Output of a DFT surrogate for known or invented materials (not first-principles results):

Ge15Sb18Se60S7 glass (at.%)
functional: ML-r2SCAN+rVV10
remark: a learned potential made the glass
mass density: 4.52 g/cm3

In34Sb56Se10 glass (at.%)
functional: ML-r2SCAN+rVV10
remark: a learned potential made the glass
mass density: 6.27 g/cm3

amorphous Zn58W31Si11 oxide
functional: ML-r2SCAN+rVV10
remark: a learned potential made the glass
mass density: 5.58 g/cm3

(ZrO2)0.654(Al2O3)0.235(HfO2)0.111 glass
functional: ML-r2SCAN+rVV10
remark: a learned potential made the glass
mass density: 5.20 g/cm3

(B2O3)0.515(TiO2)0.485 glass
functional: ML-r2SCAN+rVV10
remark: a learned potential made the glass
mass density: 2.58 g/cm3

(SiO2)0.75(CaO)0.14(WO3)0.11 glass
functional: ML-r2SCAN+rVV10
remark: a learned potential made the glass
mass density: 2.91 g/cm3

Ga14Sb9Se77 glass (at.%)
functional: ML-r2SCAN+rVV10
remark: a learned potential made the glass
mass density: 4.64 g/cm3

amorphous Sn88Ge8Zr4 oxide
functional: ML-r2SCAN+rVV10
remark: a learned potential made the glass
mass density: 6.36 g/cm3

Si13As22Te65 glass (at.%)
functional: ML-r2SCAN+rVV10
remark: a learned potential made the glass
mass density: 5.03 g/cm3

amorphous Si10Sb11Te52Se27
functional: ML-r2SCAN+rVV10
remark: a learned potential made the glass
mass density: 5.04 g/cm3

As15S85 glass (at.%)
functional: ML-r2SCAN+rVV10
remark: a learned potential made the glass
mass density: 2.35 g/cm3

amorphous Ta63Hf24Ge13 oxide
functional: ML-r2SCAN+rVV10
remark: a learned potential made the glass
mass density: 7.50 g/cm3

Ga24Ge29Se47 glass (at.%)
functional: ML-r2SCAN+rVV10
remark: a learned potential made the glass
mass density: 4.88 g/cm3

non-crystalline Fe92B8 (at.%)
functional: ML-r²SCAN
remark: a learned potential made the glass
mass density: 7.52 g/cm3

amorphous Si69Mg31 oxynitride with 15% N
functional: ML-r2SCAN+rVV10
remark: a learned potential made the glass
mass density: 2.67 g/cm3

amorphous Al77Hf14Si9 oxide
functional: ML-r2SCAN+rVV10
remark: a learned potential made the glass
mass density: 4.23 g/cm3

(TiO2)0.678(SiO2)0.23(Nb2O5)0.093 glass
functional: ML-r2SCAN+rVV10
remark: a learned potential made the glass
mass density: 3.63 g/cm3

non-crystalline Fe60Zr7Si20P13 (at.%)
functional: ML-r²SCAN
remark: a learned potential made the glass
mass density: 6.57 g/cm3

non-crystalline Co67Si5P28 (at.%)
functional: ML-r²SCAN
remark: a learned potential made the glass
mass density: 7.54 g/cm3

Mg10As17Te48S25 glass (at.%)
functional: ML-r2SCAN+rVV10
remark: a learned potential made the glass
mass density: 4.68 g/cm3

non-crystalline Ni37Ti36W27 (at.%)
functional: ML-r²SCAN
remark: a learned potential made the glass
mass density: 10.38 g/cm3

Ta0.55Si0.34La0.11O0.89N0.89 glass
functional: ML-r2SCAN+rVV10
remark: a learned potential made the glass
mass density: 6.96 g/cm3

amorphous Sb39Ge20Se41
functional: ML-r2SCAN+rVV10
remark: a learned potential made the glass
mass density: 5.30 g/cm3

(In2O3)0.408(SnO2)0.4(La2O3)0.192 glass
functional: ML-r2SCAN+rVV10
remark: a learned potential made the glass
mass density: 6.60 g/cm3